Ca2Sn2Bi2BIrAu2 (Pmm2, #25) by ML-r2SCAN+rVV10 => interband contribution to ε_2 at 3 eV 14.3
Gd4Sn2S (I-42d, #122) by ML-r²SCAN => resistivity–mean free path product (ρλ) 64.1 ×10⁻¹⁶ Ω m²